{"formula": "Nb2Pd3Se8", "sg": "Pbam", "case": "Ti on Nb's site", "xc": "ML-HSE06", "remark": "further charges may be stable", "transition level above valence band (+1/0) [eV]": 0.13}
{"formula": "Si–Ta–O–N glass (23.6 at.% Si, 11.6 at.% Ta, 41.4 at.% O and 23.3 at.% N)", "xc": "ML-r²SCAN", "remark": "a learned potential made the glass", "static dielectric constant": 9.4}